Properties predicted by machine learning for real and hypothetical materials.

Calculations on Li9Mg2GaN5 [P-3m1] with ML-r²SCAN (remark: without LO-TO splitting) yield a highest optical phonon frequency at Γ of 731 1/cm.
Calculations on P42/mnm MgTa2O6(100) on Pmn21 Ag3AsS4(010) with ML-r2SCAN+rVV10 (remark: this method failed a lab check) yield an ideal work of separation (W_sep) of 0.42 J m-2.
Calculations on a neutral Bi vacancy in Y5Ag2Bi [I4/mcm] (Bi-rich) with ML-r²SCAN yield a defect formation enthalpy ΔHf of 3.81 eV.
Calculations on K2Ge3Cl8 [C2/m, #12] with ML-r2SCAN+rVV10 yield an electron effective mass m* of 0.79 m_e.
Calculations on a dilute Sc dopant in bcc Nb with ML-r²SCAN yield an enthalpy of solution from the pure element of 0.56 eV.
With ML-r²SCAN, we obtain for a neutral oxygen vacancy defect in CuGdAsO4 [P-1, #2] (oxygen-rich environment) a defect formation enthalpy ΔHf of 3.27 eV.
With ML-r²SCAN, we obtain for an Al4GaN5(101) slab [P2_1, #4] a surface energy σ of 2.34 J m-2.
Calculations on Al4Gd4O11 [Pm, #6] with ML-r²SCAN yield a high-frequency dielectric constant ε∞ of 5.30.
With an ML model of a dielectric-dependent hybrid + SOC, we obtain for YScO3/PbTiO3 on CaTiO3(001) (remark: this method failed a lab check) a conduction-band offset (PbTiO3 minus YScO3) of -3.31 eV.
With ML-HSE06, we obtain for CoCa2C2 [C2/c, #15] a predicted bandgap of 0.00 eV.
Calculations on the Mg3Zr/amorphous SiO2 interface with ML-r²SCAN (remark: a learned potential made the glass; this method failed a lab check) yield an effective work function (EWF) of 3.33 eV.
Calculations on Sn2ZrSe6 [C2/c, #15] with ML-r2SCAN+rVV10 yield an electron effective mass m* of 0.72 m_e.